Machine-learning estimates for possibly hypothetical materials (not calculations):

When YbOF (F-43m) (for T = 300 K) is calculated with ML-r2SCAN meta-GGA, the heat-capacity-weighted anharmonic phonon linewidth as a percentage of frequency is 1.85.

When GaAlSb2 (Pbam) (at 300 K) is calculated with ML-r2SCAN+rVV10, the heat-capacity-weighted anharmonic phonon linewidth as a percentage of frequency is 0.56.

We ran ML-r2SCAN+U on Na2MgV4Zn2O12 (P21/c) (at 300 K) and found that its heat-capacity-weighted anharmonic phonon linewidth as a percentage of frequency is 3.29.

When YPO4 (I41/amd) (for T = 300 K) is calculated with ML-r2SCAN meta-GGA, the heat-capacity-weighted anharmonic phonon linewidth as a percentage of frequency is 0.98.

When AgBe2GaTe4 (I-42m) (for T = 300 K) is calculated with ML-r2SCAN+rVV10, the heat-capacity-weighted anharmonic phonon linewidth as a percentage of frequency is 0.89.

When Ni2TiSnN4 (Pmn21) (at 300 K) is calculated with ML-r2SCAN meta-GGA, the heat-capacity-weighted anharmonic phonon linewidth as a percentage of frequency is 0.92.

When monazite-type PPuO4 (for T = 300 K) is calculated with ML-r2SCAN+U+rVV10, the heat-capacity-weighted anharmonic phonon linewidth as a percentage of frequency is 1.88.

When BaBeH2F2 (P4/mmm) (for T = 300 K) is calculated with ML-r2SCAN meta-GGA, the heat-capacity-weighted anharmonic phonon linewidth as a percentage of frequency is 3.63.

We ran ML-r2SCAN+U on BaSc2Cr2O7 (I4/mmm) (at 300 K) and found that its heat-capacity-weighted anharmonic phonon linewidth as a percentage of frequency is 1.82.

We ran ML-r2SCAN meta-GGA on BaMgN2 (C2/m) (for T = 300 K) and found that its heat-capacity-weighted anharmonic phonon linewidth as a percentage of frequency is 2.71.

We ran ML-r2SCAN meta-GGA on Cu2GaAlSe2S2 (C2) (for T = 300 K) and found that its heat-capacity-weighted anharmonic phonon linewidth as a percentage of frequency is 2.56.

When CsVF3 (P63mc) (for T = 300 K) is calculated with ML-r2SCAN+U, the heat-capacity-weighted anharmonic phonon linewidth as a percentage of frequency is 3.71.

When Na4GeSe4 (P-1) (for T = 300 K) is calculated with ML-r2SCAN meta-GGA, the heat-capacity-weighted anharmonic phonon linewidth as a percentage of frequency is 5.07.

We ran ML-r2SCAN meta-GGA on Sr3Y4TcBiRu5O23 (P-1) (for T = 300 K) and found that its heat-capacity-weighted anharmonic phonon linewidth as a percentage of frequency is 2.74.

When ZnCoSiO4 (P4122) (for T = 300 K) is calculated with ML-r2SCAN+U, the heat-capacity-weighted anharmonic phonon linewidth as a percentage of frequency is 1.36.

When PtGa2S4 (I-42m) (at 300 K) is calculated with ML-r2SCAN+rVV10, the heat-capacity-weighted anharmonic phonon linewidth as a percentage of frequency is 0.68.

When Y2P4O13 (C2221) (for T = 300 K) is calculated with ML-r2SCAN meta-GGA, the heat-capacity-weighted anharmonic phonon linewidth as a percentage of frequency is 3.46.

When PbCdO3·H2O (Amm2) (at 300 K) is calculated with ML-r2SCAN meta-GGA, the heat-capacity-weighted anharmonic phonon linewidth as a percentage of frequency is 3.55.

When CsHfIO6 (P4332) (for T = 300 K) is calculated with ML-r2SCAN meta-GGA, the heat-capacity-weighted anharmonic phonon linewidth as a percentage of frequency is 2.09.

We ran ML-r2SCAN meta-GGA on MoRuSn (F-43m) (for T = 300 K) and found that its heat-capacity-weighted anharmonic phonon linewidth as a percentage of frequency is 0.58.

When AgMgFeF6 (C2) (for T = 300 K) is calculated with ML-r2SCAN+U, the heat-capacity-weighted anharmonic phonon linewidth as a percentage of frequency is 5.43.

When C26H30N4O9 (C2) (for T = 300 K) is calculated with ML-r2SCAN meta-GGA, the heat-capacity-weighted anharmonic phonon linewidth as a percentage of frequency is 5.31.

When ZnP (Pbca) (for T = 300 K) is calculated with ML-r2SCAN meta-GGA, the heat-capacity-weighted anharmonic phonon linewidth as a percentage of frequency is 2.63.

We ran ML-r2SCAN+rVV10 on In4Te3Se3 (R3m) (for T = 300 K) and found that its heat-capacity-weighted anharmonic phonon linewidth as a percentage of frequency is 2.51.

We ran ML-r2SCAN meta-GGA on DyCu4In3O8 (R-3m) (for T = 300 K) and found that its heat-capacity-weighted anharmonic phonon linewidth as a percentage of frequency is 1.84.

When Ra5La8Mn4O21 (I4/m) (at 300 K) is calculated with ML-r2SCAN+U, the heat-capacity-weighted anharmonic phonon linewidth as a percentage of frequency is 6.26.

When RbCuZrSe2S (Cmcm) (for T = 300 K) is calculated with ML-r2SCAN meta-GGA, the heat-capacity-weighted anharmonic phonon linewidth as a percentage of frequency is 3.77.

When NaRhO2 (Cmcm) (for T = 300 K) is calculated with ML-r2SCAN meta-GGA, the heat-capacity-weighted anharmonic phonon linewidth as a percentage of frequency is 1.06.

When CsMg2Fe3F14 (Pm) (for T = 300 K) is calculated with ML-r2SCAN+U, the heat-capacity-weighted anharmonic phonon linewidth as a percentage of frequency is 4.72.

We ran ML-r2SCAN meta-GGA on CsGeIO6 (P-1) (for T = 300 K) and found that its heat-capacity-weighted anharmonic phonon linewidth as a percentage of frequency is 1.62.

We ran ML-r2SCAN meta-GGA on YOF (R-3m) (at 300 K) and found that its heat-capacity-weighted anharmonic phonon linewidth as a percentage of frequency is 2.19.

When Ca3Nb4O12F2 (C2/c) (for T = 300 K) is calculated with ML-r2SCAN meta-GGA, the heat-capacity-weighted anharmonic phonon linewidth as a percentage of frequency is 4.00.